A fitted model's guesses for possibly hypothetical materials (not first-principles results)

With ML-HSE06 hybrid DFT, we obtain for ZnCrAg₆F₁₄ in P2₁ an electronic permittivity of 4.53.